Re: ML-estimated enthalpy of formation ΔH_f of K3AgW2S8
It's -0.8 eV/at..
The standard ML-estimated heat of formation of RuHg2 is 0.21 eV per atom.